{"formula": "Ta2MoC2", "sg": "P4mm", "xc": "ML-DFT-r2SCAN", "E_f [eV per atom]": -0.52}
{"formula": "SnGeTe2", "sg": "Fd-3m", "xc": "ML-r2SCAN+rVV10", "E_f [eV per atom]": -0.13}
{"formula": "Sn5Se4", "sg": "C2", "xc": "ML-r2SCAN+rVV10", "E_f [eV per atom]": -0.33}
{"formula": "Bi2WO6", "sg": "P4_2/mnm", "xc": "ML-r2SCANh", "E_f [eV per atom]": -1.69}